Estimates for ideal, clean interfaces

* GaAs(110)/K₃P(101̄0): ML-estimated r2SCAN+rVV10 work of separation 0.5 J m-2
* Co₂Al₉(001)/TiRe(100): ML-estimated r2SCAN+rVV10 work of separation 5.3 J m-2
* Co₂B(211)/HoHg(100): ML-estimated r2SCAN+rVV10 work of separation 3.7 J m-2
* BiOCl(001) (matlockite structure) with a Pt₃Sn(111) overlayer: ML-estimated r2SCAN+rVV10 (remark: this method failed a lab check: a work of adhesion's change between two substrates) work of separation 0.4 J m-2